InP2 (P43212), N on P's site, in the growth that favours it most; ML-r2SCAN with HSE06 band edges (remark: further charges may be stable); formation energy with Fermi level in mid gap 1.78 eV
AcH2I (P-3m1), O replacing H; an ML model of the study of a defect (r2SCAN+rVV10, against HSE06's band edges) (remark: further charges may be stable); defect's formation energy in mid-gap, under the growth that favours it 1.47 eV
Ba2AsInSe5 (Cmc21), La on Ba's site, in the growth that favours it most; ML-r2SCAN+rVV10 with HSE06 band edges (remark: further charges may be stable); formation energy with Fermi level in mid gap 0.16 eV
HgCd3S4 (P-43m), Cd antisite on the Hg site, in the growth environment that most promotes this defect; ML-r2SCAN+rVV10 with HSE06 band edges (remark: further charges may be stable); formation energy with Fermi level in mid gap -0.09 eV
K2BaSrLi2O4 (Cc), K vacancy, in the growth environment that most promotes this defect; ML-r2SCAN with HSE06 band edges (remark: further charges may be stable); formation energy with Fermi level in mid gap -0.20 eV
Ca3Ge2P4 (P2_1/c), C replacing P, in the growth environment that most promotes this defect; ML-r2SCAN with HSE06 band edges (remark: further charges may be stable); formation energy with Fermi level in mid gap 2.27 eV
Ga3AlP4 (P-43m), Ga antisite on the Al site, in the growth environment that most promotes this defect; ML-r2SCAN with HSE06 band edges (remark: further charges may be stable); formation energy with Fermi level in mid gap -0.04 eV
Mg3(AsO4)2 (P21/c), interstitial O, in the growth that favours it most; ML-r2SCAN with HSE06 band edges (remark: further charges may be stable); formation energy with Fermi level in mid gap 3.06 eV
Ag3SbTe2S2 (C2), F replacing S, in the growth environment that most promotes this defect; ML-r2SCAN+rVV10 with HSE06 band edges (remark: further charges may be stable); formation energy with Fermi level in mid gap 1.05 eV
Mg3Ti2O7 (Cmc2_1), native Ti interstitial, in the growth environment that most promotes this defect; ML-r2SCAN with HSE06 band edges (remark: further charges may be stable); formation energy with Fermi level in mid gap -2.72 eV
Sr2GaNbO6 (I4/m), Ti replacing Nb, in the growth environment that most promotes this defect; ML-r2SCAN with HSE06 band edges (remark: further charges may be stable); formation energy with Fermi level in mid gap -0.92 eV
ZrTi3O8 (P-1), Nb on Ti's site, in the growth that favours it most; ML-r2SCAN with HSE06 band edges (remark: further charges may be stable); formation energy with Fermi level in mid gap -0.59 eV
Ba6SnNb4O18 (R-3m), Mn replacing Nb, in the growth environment that most promotes this defect; ML-r2SCAN with HSE06 band edges (remark: further charges may be stable); formation energy with Fermi level in mid gap -0.24 eV
yttrium niobate (YNbO4) (C2/c), interstitial H; an ML model of the study of a defect (r2SCAN, against HSE06's band edges) (remark: further charges may be stable); defect's formation energy in mid-gap, under the growth that favours it 0.74 eV
Cs4MgBi2 (Pbca), As replacing Bi, in the growth environment that most promotes this defect; ML-r2SCAN with HSE06 band edges (remark: further charges may be stable); formation energy with Fermi level in mid gap 0.13 eV
Nd2Ge3O9 (P-1), Ge vacancy, in the growth environment that most promotes this defect; ML-r2SCAN with HSE06 band edges (remark: further charges may be stable); formation energy with Fermi level in mid gap 4.54 eV
ZnIn2TeSe3 (P1), interstitial H, in the growth environment that most promotes this defect; ML-r2SCAN+rVV10 with HSE06 band edges (remark: further charges may be stable); formation energy with Fermi level in mid gap 1.33 eV
BaCu2CrS4 (I222), interstitial H; an ML model of the study of a defect (r2SCAN, against HSE06's band edges) (remark: further charges may be stable); defect's formation energy in mid-gap, under the growth that favours it 1.34 eV
Na3BP2 (P2_1/c), N replacing P, in the growth environment that most promotes this defect; ML-r2SCAN with HSE06 band edges (remark: further charges may be stable); formation energy with Fermi level in mid gap 1.13 eV
SrTm2O4 (Cmcm), interstitial H; an ML model of the study of a defect (r2SCAN, against HSE06's band edges) (remark: further charges may be stable); defect's formation energy in mid-gap, under the growth that favours it 0.31 eV
Sb3AsS6 (Pmc2_1), Si replacing As; an ML model of the study of a defect (r2SCAN+rVV10, against HSE06's band edges) (remark: further charges may be stable); defect's formation energy in mid-gap, under the growth that favours it 0.62 eV
Mg2TeSe (Cm), Ag replacing Mg, in the growth environment that most promotes this defect; ML-r2SCAN+rVV10 with HSE06 band edges (remark: further charges may be stable); formation energy with Fermi level in mid gap 0.57 eV
Mg4Zn3Te2Se2S3 (P31m), interstitial H, in the growth environment that most promotes this defect; ML-r2SCAN with HSE06 band edges (remark: further charges may be stable); formation energy with Fermi level in mid gap 1.50 eV
Cu2SiSeS2 (Imm2), N replacing Se, in the growth environment that most promotes this defect; ML-r2SCAN with HSE06 band edges (remark: further charges may be stable); formation energy with Fermi level in mid gap 2.18 eV